Properties predicted by machine learning

We ran ML-r2SCAN+rVV10 on monolayer WSSe (Se side down) on CoSi2(110) and found that its unrelaxed work of separation W_sep is 0.45 J m⁻².
We ran ML-r2SCAN+rVV10 on 1L-α-In₂Se₃ (tetrahedral In down) on an IrO₂(110) electrode and found that its unrelaxed work of separation W_sep is 1.08 J m⁻².